Calculated results with some random noise added

Crystal  Case  Method  Fermi-level-dependent binding energy at the valence band's top [eV]
silicon  In in place of one Si atom paired with an O atom at an interstitial site  approximate HSE06  0.1